A fitted model's guesses for known or invented materials (not first-principles results)

We ran ML-r²SCAN+rVV10 on R32 Ni3Se2(10-11) on Pnma SrH2(100) (remark: this method failed a lab check) and found that its separation work is 1.07 J m-2.

We ran ML-r²SCAN+rVV10 with HSE06 band edges on Ca2PI(0001) covered by TiIr3(100) (remark: this method failed a lab check) and found that its n-type barrier height is 1.27 eV.